Output of a DFT surrogate for materials that may not exist

Ce(111)/TiO2-terminated SrTiO3(001) (cubic perovskite structure) was studied in ML-r2SCAN+rVV10 with HSE06 band edges, where its electron barrier equals -0.06 eV.